Estimated by a model fitted to DFT

Pm-3m PrHg(110) on P6/mmm SrPd5(0001) by surrogate r2SCAN+rVV10 → work of separation (WoS) 3.48 J m⁻²